Estimated by a model fitted to DFT

{"formula": "Ce(001) on Al2O3(11−20) (corundum structure)", "xc": "ML-r2SCAN+rVV10", "remark": "this method failed a lab check: a work of adhesion's change between two substrates", "ideal work of separation (W_sep) [J m⁻²]": 1.8}
{"formula": "HoHg (111) deposited on ZnTiO3 (0001)", "xc": "ML-r2SCAN+rVV10", "remark": "this method failed a lab check: work of separation", "separation work [J m⁻²]": 2.9}
{"formula": "Fe (110) on Al-terminated Ta2AlC (0001)", "xc": "ML-r2SCAN+rVV10", "remark": "this method has passed no lab check, and failed one on pairs that react", "ideal work of separation (W_sep) [J m⁻²]": 3.7}
{"formula": "Im-3m W(100) on Pnnm CaCl2(100)", "xc": "ML-r2SCAN+rVV10", "remark": "this method failed a lab check: work of separation", "separation work [J m⁻²]": 0.8}
{"formula": "BaBr2 (100) deposited on Sr2Si (100)", "xc": "ML-r2SCAN+rVV10", "separation work [J m⁻²]": 0.5}
{"formula": "Ti3Se4 (11-20) deposited on BiCuS2 (001)", "xc": "ML-r2SCAN+rVV10", "remark": "this method failed a lab check: work of separation", "separation work [J m⁻²]": 0.3}
{"formula": "Os (10-11) deposited on Mo5Si3 (100)", "xc": "ML-r2SCAN+rVV10", "separation work [J m⁻²]": 5.4}
{"formula": "YNi2 (111) deposited on K3As (0001)", "xc": "ML-r2SCAN+rVV10", "remark": "this method failed a lab check: work of separation", "separation work [J m⁻²]": 1}
{"formula": "P6/mmm HfB2(10-11) on F-43m ScNiBi(110)", "xc": "ML-r2SCAN+rVV10", "remark": "this method failed a lab check: work of separation", "separation work [J m⁻²]": 2.6}
{"formula": "Tl (0001) on BaF2 (111)", "xc": "ML-r2SCAN+rVV10", "remark": "this method failed a lab check: a work of adhesion's change between two substrates", "ideal work of separation (W_sep) [J m⁻²]": 0.4}
{"formula": "NiTe2 (0001) deposited on RbErS2 (0001)", "xc": "ML-r2SCAN+rVV10", "remark": "this method failed a lab check: work of separation", "separation work [J m⁻²]": 0.3}
{"formula": "WSi2 (110) deposited on LaB6 (111)", "xc": "ML-r2SCAN+rVV10", "separation work [J m⁻²]": 2.4}
{"formula": "BaCu2O2 (001) deposited on SiSe2 (110)", "xc": "ML-r2SCAN+rVV10", "separation work [J m⁻²]": 0.7}
{"formula": "TiB2 (0001) deposited on GdAlO3 (001)", "xc": "ML-r2SCAN+rVV10", "remark": "this method failed a lab check: work of separation", "separation work [J m⁻²]": 2.6}
{"formula": "RbHoS2 (0001) deposited on rhombohedral MoS2 (0001)", "xc": "ML-r2SCAN+rVV10", "separation work [J m⁻²]": 0.2}
{"formula": "VTc (111) deposited on trigonal GeO2 (10-10)", "xc": "ML-r2SCAN+rVV10", "remark": "this method failed a lab check: work of separation", "separation work [J m⁻²]": 3.6}
{"formula": "Au (110) deposited on Sb (01-15)", "xc": "ML-r2SCAN+rVV10", "separation work [J m⁻²]": 1.3}
{"formula": "P42/mnm CrO2(101) on P63/mcm Nb5N6(0001)", "xc": "ML-r2SCAN+rVV10", "separation work [J m⁻²]": 3.5}
{"formula": "Pnnm InS(101) on R-3 CaSnF6(01-12)", "xc": "ML-r2SCAN+rVV10", "separation work [J m⁻²]": 0.4}
{"formula": "P4/nmm ZrS(001) on Cmcm Nb2B3(010)", "xc": "ML-r2SCAN+rVV10", "separation work [J m⁻²]": 2.3}
{"formula": "Nb (110) deposited on CoSn (0001)", "xc": "ML-r2SCAN+rVV10", "separation work [J m⁻²]": 4.5}
{"formula": "Mg (10-10) deposited on Sr2NI (11-20)", "xc": "ML-r2SCAN+rVV10", "remark": "this method failed a lab check: work of separation", "separation work [J m⁻²]": 0.7}
{"formula": "Ti5Al2C3 (0001) deposited on Zr (10-11)", "xc": "ML-r2SCAN+rVV10", "separation work [J m⁻²]": 3.6}
{"formula": "Si (110) deposited on CsF (100)", "xc": "ML-r2SCAN+rVV10", "separation work [J m⁻²]": 0.3}